Estimated by a model fitted to DFT

film of PtSn (10$\bar{1}$0) on Cu$_3$Sn (001); surrogate r2SCAN+rVV10; work of separation: 2.25 J/m²
film of SnF$_3$ (110) on In$_4$Te$_3$ (010); surrogate r2SCAN+rVV10; work of separation: 0.27 J/m²
Fm-3m Al(110) on P42/mnm GeO2(100); surrogate r2SCAN+rVV10 (remark: this method failed a lab check: work of separation); work of separation: 1.65 J/m²
I4/m Ta4N5(100) on Fm-3m SrF2(111); surrogate r2SCAN+rVV10 (remark: this method failed a lab check: work of separation); work of separation: 1.43 J/m²
film of NbSe$_2$ (0001) on Pb$_3$O$_4$ (110); surrogate r2SCAN+rVV10 (remark: this method failed a lab check: work of separation); work of separation: 0.36 J/m²
film of Ni$_2$B (101) on Tm$_2$O$_2$S (0001); surrogate r2SCAN+rVV10 (remark: this method failed a lab check: work of separation); work of separation: 1.78 J/m²
film of CdTe (111)B on Bi$_2$Te$_3$ (0001); surrogate r2SCAN+rVV10; work of separation: 0.34 J/m²
film of Mo$_2$C (010) on PtSb (10$\bar{1}$0); surrogate r2SCAN+rVV10; work of separation: 2.34 J/m²
film of PdCoO$_2$ (0001) on SrH$_2$ (100); surrogate r2SCAN+rVV10 (remark: this method failed a lab check: work of separation); work of separation: 2.8 J/m²
film of CrB$_4$ (001) on LaTe (100); surrogate r2SCAN+rVV10; work of separation: 1.9 J/m²
film of Te$_2$O$_5$ (001) on Ag$_4$SiO$_4$ (110); surrogate r2SCAN+rVV10; work of separation: 0.84 J/m²
P-4m2 HgCdTe2(112) [zincblende (110)] on I-42m Cu2CdSnTe4(001); surrogate r2SCAN+rVV10; work of separation: 0.3 J/m²